Machine-learning estimates, not calculations

Task: estimate the estimated r2SCAN+rVV10 result for fcc Al(111) with a monoclinic CuAl(10-1) overlayer.
Answer: work of separation per unit area 2.06 J/m²

Q: What does estimated r2SCAN+rVV10 give for trigonal TiSe₂(0001) with a tetragonal TiSb₂(110) overlayer?
A: The work of separation per unit area is 0.64 J/m².

Q: What does estimated r2SCAN+rVV10 give for cubic Rb₂O(111) with a rhombohedral Sr₃P₂O₈(0001) overlayer?
A: The work of separation per unit area is 0.65 J/m².

Task: estimate the estimated r2SCAN+rVV10 result for Fd-3m YRh2(110) on Pm-3m HoMg(110).
Answer: work of separation per unit area 3.36 J/m²

Q: What does estimated r2SCAN+rVV10 give for rhombohedral RbNdO₂(0001) with a rhombohedral YI₃(0001) overlayer?
A: The work of separation per unit area is 0.24 J/m².

Q: What does estimated r2SCAN+rVV10 give for cubic antiperovskite Ca₃PN(100) with a cubic RbBr(100) overlayer?
A: The work of separation per unit area is 0.42 J/m².

Q: What does estimated r2SCAN+rVV10 give for orthorhombic Na₂PtO₂(010) with a cubic ScPtSb(110) overlayer?
A: The work of separation per unit area is 1.3 J/m².

Task: estimate the estimated r2SCAN+rVV10 result for trigonal SrSb₂O₆(10-11) with a cubic HfB₁₂(110) overlayer (remark: this method failed a lab check: work of separation).
Answer: work of separation per unit area 2.88 J/m²

Task: estimate the estimated r2SCAN+rVV10 result for Pt(001) on N-ended Ti3AlN(111) (antiperovskite structure) (remark: this method has passed no lab check, and failed one on pairs that react).
Answer: interface separation energy 4.73 J/m²

Q: What does estimated r2SCAN+rVV10 give for hexagonal Ti(10-10) with a cubic Ir(111) overlayer?
A: The work of separation per unit area is 6.17 J/m².

Q: What does estimated r2SCAN+rVV10 give for cubic Rb₂PbCl₆(110) with a pyrochlore Gd₂Ti₂O₇(110) overlayer?
A: The work of separation per unit area is 0.87 J/m².

Q: What does estimated r2SCAN+rVV10 give for rhombohedral KHoS₂(10-14) with an orthorhombic CsPbBr₃(010) overlayer?
A: The work of separation per unit area is 0.65 J/m².

Q: What does estimated r2SCAN+rVV10 give for R-3m B(11-20) on Pnma Sr3GeO(100)?
A: The work of separation per unit area is 2.24 J/m².

Q: What does estimated r2SCAN+rVV10 give for cubic PdCu₃(110) with a cubic Fe(110) overlayer?
A: The work of separation per unit area is 3.4 J/m².

Q: What does estimated r2SCAN+rVV10 give for tetragonal CdGeAs₂(101) with a tetragonal ScPO₄(100) overlayer?
A: The work of separation per unit area is 0.53 J/m².

Q: What does estimated r2SCAN+rVV10 give for hexagonal TaB₂(10-11) with a tetragonal BaNb₇O₉(001) overlayer?
A: The work of separation per unit area is 1.33 J/m².